Machine-learning estimates (not calculations):

ML-DFT (r2SCAN) predicts that Co₄Nb₄Ti₄Ge₅ (No. 221) (remark: without LO-TO splitting) has a top zone-centre optical mode of 300 cm^-1.
ML-DFT (r2SCAN) predicts that Zn₂Si₅O₁₂ (No. 4) (remark: without LO-TO splitting) has a top zone-centre optical mode of 1200 cm^-1.
ML-hybrid DFT (HSE06) gives Ta₃LaSe₆ (No. 182) (remark: without LO-TO splitting) a top zone-centre optical mode of 277 cm^-1.
ML-r2SCAN+rVV10 gives MnCaSiS₄ (No. 40) (remark: without LO-TO splitting) a top zone-centre optical mode of 560 cm^-1.